Estimates from a network trained on simulations for possibly hypothetical materials (not first-principles results).

Formula, Space group, Functional, Average speed of sound [km s⁻¹]
orthorhombic AsIn2S3, "Immm, orthorhombic", ML-DFT-r2SCAN, 2.4